Wherever a method is named below, the value is a machine-learned estimate of what it would give, not a calculation or measurement. Some random noise has been added.

ML-HSE06 | Bi at a site normally held by N immediately neighbouring substitutional O on the N site in bulk hexagonal BN (remark: all defects neutral) | binding energy | 0.2 eV
The ML-HSE06 number for the complex binding energy (sum of the two neutral formation energies minus that of the neutral pair) of Se at a site normally held by O with interstitial Na as its nearest neighbour in rutile GeO2 is about -0.21 eV.
[ML-HSE06] The complex binding energy (sum of the two neutral formation energies minus that of the neutral pair) for the As_Se substitutional defect immediately neighbouring O at an interstitial site in ZnSe is 1.32 eV.
Going by ML-HSE06, the neutral-state binding energy for one Zn atom in an interstitial position and an extra Pd atom between lattice sites on neighbouring sites in CaF2 (Fm-3m) should be about 1.04 eV.
Within ML-HSE06, the pair binding energy (energy of the isolated neutral defects minus that of the neutral pair) for a pair of adjacent defects in bixbyite In2O3 comprising Se occupying one O site and Cl on the O sublattice comes to about 0.4 eV.
Based on ML-HSE06, the association energy (energy released on pairing, with all species neutral) for F at a site normally held by O adjacent to the C_O substitutional defect in fluorite CeO2 is estimated at about 2.2 eV.
If you need the pair binding energy (energy of the isolated neutral defects minus that of the neutral pair) for substitutional B on the Hf site adjacent to interstitial F in hafnon, HfSiO4, ML-HSE06 gives 2.97 eV.
Property: association energy (energy released on pairing, with all species neutral); system: the first-neighbour pair formed by an extra Mo atom between lattice sites and substitutional Cr on the Ca site in fluorite CaF2; ML-HSE06 value: 3.99 eV.
According to ML-HSE06, the defect binding energy (pair and separate parts all uncharged, positive means bound) for the first-neighbour pair formed by Cl at an interstitial site and C at a site normally held by Al in α-Al2O3 equals about 7.1 eV.
